Approximate values from a learned model for real and hypothetical materials:

ML-DFT-r2SCAN gives CaTiN2 (Pna21) a polaron effective mass mp* (holes) of 2.98 m₀. ML-r²SCAN+rVV10 and r²SCAN predicts that RbHoS2 (P1) has a polaron effective mass mp* (holes) of 1.81 m₀. ML-r²SCAN+rVV10 and r²SCAN gives Ba3HoInS6 (R-3c) a polaron effective mass mp* (holes) of 3.19 m₀. ML-DFT-r2SCAN gives Ba3ZnTa2O9 (P-3m1) a polaron effective mass mp* (holes) of 4.8 m₀. ML-DFT-r2SCAN predicts that α-NdB3O6 has a polaron effective mass mp* (holes) of 7.9 m₀. ML-DFT-r2SCAN gives InNaAl2S4 (I-42m) a polaron effective mass mp* (holes) of 1.96 m₀. ML-DFT-r2SCAN predicts that Ba4N2Se (Cmcm) has a polaron effective mass mp* (holes) of 1.72 m₀. ML-r²SCAN+rVV10 and r²SCAN gives Ra14Sb3As3S3O2 (Cc) a polaron effective mass mp* (holes) of 1.30 m₀.